{"formula": "triclinic Zn3NbLi3GeO8", "sg": "P-1, triclinic", "case": "Cu(Zn)", "xc": "ML-r²SCAN, against HSE06's band edges", "trap depth of the deepest defect level, relative to the nearest band edge [eV]": 1.10}
{"formula": "triclinic Pb2In2BaS2O12", "sg": "P-1, triclinic", "case": "vanadium-for-Pb substitution", "xc": "ML-r²SCAN, against HSE06's band edges", "trap depth of the deepest defect level, relative to the nearest band edge [eV]": 2.03}
{"formula": "CdTe", "sg": "P63mc", "case": "Ag on Cd's site", "xc": "ML-r²SCAN+rVV10, against HSE06's band edges", "trap depth of the deepest defect level, relative to the nearest band edge [eV]": 0.303}
{"formula": "Ca3SiO5", "sg": "P63mc", "case": "interstitial Ba", "xc": "ML-r²SCAN, against HSE06's band edges", "trap depth of the deepest defect level, relative to the nearest band edge [eV]": 1.09}
{"formula": "cubic BN", "sg": "F-43m, cubic", "case": "Be(B)", "xc": "ML-r²SCAN, against HSE06's band edges", "trap depth of the deepest defect level, relative to the nearest band edge [eV]": 0.68}
{"formula": "monoclinic TaScO4", "sg": "P2/c, monoclinic", "case": "Mg(i)", "xc": "ML-r²SCAN, against HSE06's band edges", "trap depth of the deepest defect level, relative to the nearest band edge [eV]": 0.92}
{"formula": "tetragonal CdP2", "sg": "P4_32_12, tetragonal", "case": "Ge(P)", "xc": "ML-r²SCAN, against HSE06's band edges", "trap depth of the deepest defect level, relative to the nearest band edge [eV]": 0.79}
{"formula": "orthorhombic SiS2", "sg": "Ibam, orthorhombic", "case": "Mg(i)", "xc": "ML-r²SCAN+rVV10, against HSE06's band edges", "trap depth of the deepest defect level, relative to the nearest band edge [eV]": 1.44}